Surrogate-model predictions

We ran estimated r2SCAN+rVV10 on a film of Co2MnSn(100) (Fm-3m) on LaB6(111) (Pm-3m) and found that its work of separation is 3.07 J/m².
We ran estimated r2SCAN+rVV10 on a film of NbAu2(11-20) (P6/mmm) on Ca3Ti2O7(100) (Cmc21) (remark: this method failed a lab check: work of separation) and found that its work of separation is 1.54 J/m².
We ran estimated r2SCAN+rVV10 on a film of BaPd(010) (Cmcm) on SiO2(001) (P41212) (remark: this method failed a lab check: work of separation) and found that its work of separation is 2.08 J/m².
When P63/mmc Cr2AlC(0001) on Immm Ti3B4(001) is calculated with estimated r2SCAN+rVV10, the work of separation is 4.05 J/m².
We ran estimated r2SCAN+rVV10 on a film of NaHF2(11-20) (R-3m) on Tm2O3(110) (Ia-3) and found that its work of separation is 1.28 J/m².
We ran estimated r2SCAN+rVV10 on a film of CaAgAs(0001) (P-62m) on Ge2Sb2Te5(0001) (P-3m1) and found that its work of separation is 0.59 J/m².
When Pbca HfO2(010) on P2/c InTaO4(010) is calculated with estimated r2SCAN+rVV10, the work of separation is 2.86 J/m².
When Fd-3m LaNi2(111) on Im-3m Li(110) is calculated with estimated r2SCAN+rVV10, the work of separation is 1.18 J/m².
When a film of VB(010) (Cmcm) on Nb5Te4(110) (I4/m) is calculated with estimated r2SCAN+rVV10, the work of separation is 2.48 J/m².
We ran estimated r2SCAN+rVV10 on P63/mcm Zr5Al3C(10-10) on Pnma CaSnO3(001) (remark: this method failed a lab check: work of separation) and found that its work of separation is 3.66 J/m².
We ran estimated r2SCAN+rVV10 on a film of CoGa3(111) (P42/mnm) on YAg(111) (Pm-3m) and found that its work of separation is 2.87 J/m².
When a film of LuIr2(100) (Fd-3m) on VTc(111) (Pm-3m) is calculated with estimated r2SCAN+rVV10, the work of separation is 4.63 J/m².
We ran estimated r2SCAN+rVV10 on a film of Ta2C(10-10) (P-3m1) on Gd2BiO2(103) (I4/mmm) and found that its work of separation is 2.93 J/m².
We ran estimated r2SCAN+rVV10 on a film of YbHg(111) (Pm-3m) on TbTe(100) (Fm-3m) and found that its work of separation is 1.18 J/m².
We ran estimated r2SCAN+rVV10 on Pnma NiSi(001) on P4/nmm Ta2Se(001) and found that its work of separation is 0.92 J/m².
We ran estimated r2SCAN+rVV10 on a film of KAlF4(001) (P4/mbm) on CdAs2O6(10-12) (P-31m) and found that its work of separation is 0.36 J/m².
We ran estimated r2SCAN+rVV10 on a film of Mo3Si(111) (Pm-3n) on Si(111) (Fd-3m) (remark: this method failed a lab check: work of separation) and found that its work of separation is 4.28 J/m².
When a film of TiN(100) (Fm-3m) on Ta2B(001) (I4/mcm) is calculated with estimated r2SCAN+rVV10, the work of separation is 3.64 J/m².
When a film of TaB2(0001) (P6/mmm) on V5Si3(101) (I4/mcm) is calculated with estimated r2SCAN+rVV10, the work of separation is 5.02 J/m².
When Ir(001) on Sb2O3(100) (valentinite structure) is calculated with estimated r2SCAN+rVV10 (remark: this method failed a lab check: a work of adhesion's change between two substrates), the work of separation is 1.04 J/m².
When a film of YMg(110) (Pm-3m) on ZrNi3(0001) (P63/mmc) is calculated with estimated r2SCAN+rVV10, the work of separation is 3.11 J/m².
When a film of NbP(103) (I41md) on Ti3B4(001) (Immm) is calculated with estimated r2SCAN+rVV10, the work of separation is 3.49 J/m².
We ran estimated r2SCAN+rVV10 on Fm-3m TiN(100) on P63/mmc Cd(10-11) and found that its work of separation is 0.98 J/m².
We ran estimated r2SCAN+rVV10 on a film of Ni2Si(001) (Pnma) on Ge2As2Te5(0001) (P-3m1) (remark: this method failed a lab check: work of separation) and found that its work of separation is 1.3 J/m².